Surrogate-model predictions

| Crystal | Theory | Remark | Work of separation [J/m²] |
|---|---|---|---|
| Mg(0001) on rock salt-type LiCl(001) | estimated r2SCAN+rVV10 | this method failed a lab check: a work of adhesion's change between two substrates | 0.19 |
| Nb4O5(100) (P42/nmc)/Nb2B3(010) (Cmcm) | estimated r2SCAN+rVV10 | - | 4.29 |